Surrogate-model predictions

Formula  Theory  Remark  Interfacial work of separation [J m-2]
hexagonal NbB2 (11-20) on cubic SrTl (110)  ML-predicted r2SCAN+rVV10  -  2.07
cubic YMg (110) on C15 NdPt2 (100)  ML-predicted r2SCAN+rVV10  -  3.05
cubic Pd3Sn (111) on tetragonal TiAl (110)  ML-predicted r2SCAN+rVV10  -  3.23
P63/mmc MnAs(10-10) on I41/amd TiO2(112)  ML-predicted r2SCAN+rVV10  this method failed a lab check: work of separation  0.76
antiperovskite Ti3InN (110) on monoclinic HfSe3 (10-1)  ML-predicted r2SCAN+rVV10  this method failed a lab check: work of separation  3.66
tetragonal Ta2Si (101) on tetragonal CuBSe2 (101)  ML-predicted r2SCAN+rVV10  this method failed a lab check: work of separation  2.39
rhombohedral PdCoO2 (0001) on monoclinic ZrTe3 (001)  ML-predicted r2SCAN+rVV10  -  2.47
monoclinic TaS3 (10-1) on hexagonal MnAs (10-11)  ML-predicted r2SCAN+rVV10  -  0.71